Approximate values: calculated results with some random noise added.

This section concerns lead(II) oxide (100) on silver indium sulfide (101), whose valence band offset of PbO with respect to AgInS2 in approximate r²SCAN+rVV10 with HSE06 band edges is 0.8 eV.
What does approximate r²SCAN+rVV10 with HSE06 band edges give for the valence band offset of Ba3GeO with respect to BN of Ba3GeO(010) on cubic boron nitride (110)? about 3.88 eV.
In the approximate r²SCAN+rVV10 with HSE06 band edges description of Ag2BaSnSe4(010) on magnesium stannide (111), the valence band offset of Ag2BaSnSe4 with respect to Mg2Sn is about -1.0 eV.
In the case of trigonal silicon nitride (10-10) on zinc monoarsenide (010), the valence band offset of Si3N4 with respect to ZnAs from approximate r²SCAN+rVV10 with HSE06 band edges is about -1.6 eV.
Going by approximate r²SCAN+rVV10 with HSE06 band edges, the valence band offset of RbLuS2 with respect to AlGaAs2 for RbLuS2(10-14) on AlGaAs2(100) [zincblende (110)] should be about -0.99 eV.
In this work, the valence band offset of ScPO4 with respect to BaMg2Bi2 for scandium phosphate (110) on BaMg2Bi2(0001) at the approximate r²SCAN+rVV10 with HSE06 band edges level is about -5.7 eV.
Based on approximate r²SCAN+rVV10 with HSE06 band edges, the valence band offset of Sr3Ti2O7 with respect to WSe2 for Sr3Ti2O7(001) on tungsten diselenide (0001) is estimated at about -0.5 eV.
At the approximate r²SCAN+rVV10 with HSE06 band edges level, the valence band offset of HfO2 with respect to BaTiO3 for monoclinic hafnium oxide (10-1) on tetragonal barium titanate (110) is about -0.09 eV.
Approximate r²SCAN+rVV10 with HSE06 band edges | Pn-3m SiC2N4(110) on Fd-3m Ge(110) | valence band offset of SiC2N4 with respect to Ge | about -3.03 eV
If you need the valence band offset of NbFeSb with respect to Ca2Si for niobium iron antimonide (110) on dicalcium silicide (011), approximate r²SCAN+rVV10 with HSE06 band edges gives -0.06 eV.
